crystal & space group & theory & E [GPa] \\
\hline
monoclinic Ti3MgCaTeO10 & P21/c & ML-DFT (r2SCAN) & 135 \\